Machine-learning estimates for known or invented materials (not calculations):

According to ML-r2SCAN, LaSeF [P4/nmm] has a polaronic binding energy of a conduction electron of 55 meV. At the ML-r2SCAN level, Ho2MgO14S2Te2 [P-1, #2] shows a polaronic binding energy of a conduction electron of 319 meV. According to ML-r2SCAN+rVV10 and r2SCAN, SnGe3O4 [Pm] has a polaronic binding energy of a conduction electron of 64 meV. At the ML-r2SCAN+rVV10 and r2SCAN level, CuGa5S4Se4 [P-1, #2] shows a polaronic binding energy of a conduction electron of 14 meV. According to ML-r2SCAN+rVV10 and r2SCAN, Cl4GaHg [P-1, #2] has a polaronic binding energy of a conduction electron of 92 meV. According to ML-r2SCAN, AlH6O6Sc [P-1, #2] has a polaronic binding energy of a conduction electron of 368 meV. At the ML-r2SCAN+rVV10 and r2SCAN level, AgGaGeTe4 [C2/c, #15] shows a polaronic binding energy of a conduction electron of 5 meV. At the ML-r2SCAN level, HgO4Y2 [Pban, #50] shows a polaronic binding energy of a conduction electron of 139 meV. According to ML-r2SCAN, Cu2O6SrTe [C2/c, #15] has a polaronic binding energy of a conduction electron of 234 meV. According to ML-r2SCAN, O7Sr2Te2 [Imma, #74] has a polaronic binding energy of a conduction electron of 163 meV. At the ML-r2SCAN+rVV10 and r2SCAN level, Cu2GeMgTe4 [I-42m, #121] shows a polaronic binding energy of a conduction electron of 3 meV. According to ML-r2SCAN+rVV10 and r2SCAN, KCd2AlTe4 [Pmn21] has a polaronic binding energy of a conduction electron of 11 meV. According to ML-r2SCAN, Sr8Ca7MnO16 [I4/mmm] has a polaronic binding energy of a conduction electron of 176 meV. According to ML-r2SCAN+rVV10 and r2SCAN, Bi2Sn2Se5 [P-3m1] has a polaronic binding energy of a conduction electron of 9 meV. At the ML-r2SCAN level, CrN4Zn3 [Pmn21, #31] shows a polaronic binding energy of a conduction electron of 82 meV. According to ML-r2SCAN, AsCdFSr [P4/nmm, #129] has a polaronic binding energy of a conduction electron of 24 meV. At the ML-r2SCAN level, disodium oxide [Pnma, #62] shows a polaronic binding energy of a conduction electron of 130 meV. At the ML-r2SCAN+rVV10 and r2SCAN level, Ba3S6SrZn2 [P3m1, #156] shows a polaronic binding energy of a conduction electron of 54 meV. At the ML-r2SCAN+rVV10 and r2SCAN level, IK5Se2 [I4/mcm, #140] shows a polaronic binding energy of a conduction electron of 46 meV. At the ML-r2SCAN+rVV10 and r2SCAN level, BaS3Si [C2/c, #15] shows a polaronic binding energy of a conduction electron of 96 meV. According to ML-r2SCAN, CsTl2MgF5 [Pmm2] has a polaronic binding energy of a conduction electron of 147 meV. At the ML-r2SCAN+rVV10 and r2SCAN level, CaSe2Sr [R-3m, #166] shows a polaronic binding energy of a conduction electron of 46 meV. According to ML-r2SCAN, Sr3CdO4 [I-43m] has a polaronic binding energy of a conduction electron of 107 meV. At the ML-r2SCAN level, potassium orthogermanate [P21/c, #14] shows a polaronic binding energy of a conduction electron of 138 meV. At the ML-r2SCAN level, Ca4HfN4 [P-1, #2] shows a polaronic binding energy of a conduction electron of 70 meV. At the ML-r2SCAN+rVV10 and r2SCAN level, RaSe7Tl4 [Pmn21, #31] shows a polaronic binding energy of a conduction electron of 10 meV. According to ML-r2SCAN, Au9Na7S8 [C2, #5] has a polaronic binding energy of a conduction electron of 35 meV. According to ML-r2SCAN, aluminium monoxide [Imm2, #44] has a polaronic binding energy of a conduction electron of 109 meV. According to ML-r2SCAN, Mg3SiO5 [R3m] has a polaronic binding energy of a conduction electron of 173 meV. At the ML-r2SCAN+rVV10 and r2SCAN level, Br4InLiO12 [P-1, #2] shows a polaronic binding energy of a conduction electron of 183 meV. According to ML-r2SCAN, AlHMgO5Si [P21/c, #14] has a polaronic binding energy of a conduction electron of 184 meV. According to ML-r2SCAN, Cu2O5Sc2 [P42/m, #84] has a polaronic binding energy of a conduction electron of 201 meV.